Rough figures, taken from calculations and perturbed at random

polar orthorhombic HfO2 in #29, pair made of an O self-interstitial and substitutional Zr on the Hf site; approximate DFT-HSE06 (remark: the host may rearrange around Zr_Hf–O_i(+2); the host may rearrange around O_i(+2)); complex binding energy for Zr_{Hf}^{0} + O_{i}^{2+} ⇌ (Zr_{Hf}-O_{i})^{2+} (positive if bound) -0.2 eV